formula	space group	functional	hole effective mass [m₀]
Ca3LaAsSe3	P321	ML-r2SCAN+rVV10	0.8
iseite (Mn2Mo3O8)	-	ML-r2SCAN+U	12
SrSn2O5	Cmce	ML-DFT (r2SCAN)	3.2
CaFeSiSe2O8	Pnma	ML-DFT (r2SCAN)	40
Rb2LiAlF6	P2_1/c	ML-DFT (r2SCAN)	17
Sn10S5Cl6F4	P-4m2	ML-r2SCAN+rVV10	1.1
Cs3ScBr6	R-3c	ML-r2SCAN+rVV10	5
K3AuI2	Immm	ML-r2SCAN+rVV10	2.7
AuAlGeSe4	I-4	ML-r2SCAN+rVV10	0.9
H22C12Br6NO3	R3m	ML-r2SCAN+rVV10	8
K2NbO2F3	Pnma	ML-DFT (r2SCAN)	5
La5TiVCuN5O7	Pnma	ML-DFT (r2SCAN)	1.6